A fitted model's guesses for known or invented materials:

At the ML-r2SCAN level, SrCaZnAsP [Cmc21] shows an electronic dielectric permittivity ε_el (r2SCAN meta-GGA) of 8.6.